Estimated by a model fitted to DFT

Formula & Functional & Remark & W$_{sep}$ [J m-2] \\
\hline
TiAl(101) covered by ZrIr$_3$(110) & ML-estimated r2SCAN+rVV10 & - & 5.27 \\
Ba$_3$GeO(010) covered by Ti$_5$Al$_2$C$_3$(0001) & ML-estimated r2SCAN+rVV10 & this method failed a lab check: work of separation & 1.49 \\
TiPtSn(110) covered by PtSi(100) & ML-estimated r2SCAN+rVV10 & this method failed a lab check: work of separation & 2.98 \\
Ni$_3$Si(111) covered by Ti$_3$SiC$_2$(0001) & ML-estimated r2SCAN+rVV10 & - & 4.71 \\
Pnma PbBi2S4(001) on P41212 SiO2(100) & ML-estimated r2SCAN+rVV10 & - & 1.79 \\
Im-3m Nb(110) on Pm-3m HoHg(110) & ML-estimated r2SCAN+rVV10 & - & 2.96 \\
I4/mmm MoSi2(101) on R-3m Sr2NBr(0001) & ML-estimated r2SCAN+rVV10 & this method failed a lab check: work of separation & 0.32 \\
AuBr(001) covered by Li$_2$ZrF$_6$(10$\bar{1}$0) & ML-estimated r2SCAN+rVV10 & - & 0.18 \\